Estimates, from a fitted model

Slide 4: Y3Ni5O12 at a glance
ML-estimated refractive index: 2.4